Estimates for ideal, clean interfaces

When the orthorhombic CaTi$_2$O$_4$(001)/cubic InP(110) interface is calculated with ML-predicted r²SCAN+rVV10 (remark: this method failed a lab check: work of separation), the ideal work of separation is 1.11 J/m².
When Pm-3m ErMg(110) on I4/m Zr5Te4(100) is calculated with ML-predicted r²SCAN+rVV10, the ideal work of separation is 1.47 J/m².
We ran ML-predicted r²SCAN+rVV10 on the tetragonal TiH$_2$(101)/tetragonal CuAl$_2$(211) interface and found that its ideal work of separation is 1.93 J/m².
When Sc(0001) on TaN(10−10) (tungsten carbide structure) is calculated with ML-predicted r²SCAN+rVV10 (remark: this method has passed no lab check, and failed one on pairs that react), the ideal work of separation is 3.92 J/m².
When Pnma ZrGe(010) on I4/mmm SrGa4(101) is calculated with ML-predicted r²SCAN+rVV10, the ideal work of separation is 1.83 J/m².
We ran ML-predicted r²SCAN+rVV10 on the trigonal TiTe$_2$(0001)/hexagonal AuSn(10$\bar{1}$0) interface and found that its ideal work of separation is 0.54 J/m².
When the cubic Lu$_2$Ti$_2$O$_7$(110)/pyrochlore Lu$_2$Sn$_2$O$_7$(110) interface is calculated with ML-predicted r²SCAN+rVV10, the ideal work of separation is 1.74 J/m².
When the orthorhombic SnS(100)/tetragonal MgH$_2$(101) interface is calculated with ML-predicted r²SCAN+rVV10, the ideal work of separation is 0.31 J/m².
When the rhombohedral MgCN$_2$(01$\bar{1}$2)/orthorhombic BiTaO$_4$(110) interface is calculated with ML-predicted r²SCAN+rVV10, the ideal work of separation is 0.96 J/m².
When the rhombohedral SbI$_3$(10$\bar{1}$1)/t-HfO$_2$(001) interface is calculated with ML-predicted r²SCAN+rVV10, the ideal work of separation is 0.43 J/m².
When P63/mmc AlTi4N3(0001) on Cmc21 Cs2S3(110) is calculated with ML-predicted r²SCAN+rVV10 (remark: this method failed a lab check: work of separation), the ideal work of separation is 1.47 J/m².
When the cubic V$_3$Sn(100)/cubic BAs(110) interface is calculated with ML-predicted r²SCAN+rVV10 (remark: this method failed a lab check: work of separation), the ideal work of separation is 2.56 J/m².
We ran ML-predicted r²SCAN+rVV10 on Fm-3m LaMg3(100) on I4/m Ti5Te4(110) and found that its ideal work of separation is 1.17 J/m².
We ran ML-predicted r²SCAN+rVV10 on the monoclinic Ba$_2$TiO$_4$(001)/trigonal Mg$_3$Nb$_6$O$_{11}$(10$\bar{1}$0) interface and found that its ideal work of separation is 1.68 J/m².
When the hexagonal BaAg$_5$(0001)/trigonal NiTe$_2$(0001) interface is calculated with ML-predicted r²SCAN+rVV10, the ideal work of separation is 1.21 J/m².
When the face-centered cubic Au(110)/orthorhombic SnS(100) interface is calculated with ML-predicted r²SCAN+rVV10 (remark: this method failed a lab check: work of separation), the ideal work of separation is 1.09 J/m².